These calculated values have been blurred a little, so none is exact

approximate HSE06 gives tungsten replacing a hafnium atom beside carbon replacing an oxygen atom in monoclinic HfO2 (remark: the host may rearrange around C_O–W_Hf(+4); C_O–W_Hf can rearrange into a lower defect) an energy of the +4/+2 transition above the valence band top of 2.14 eV.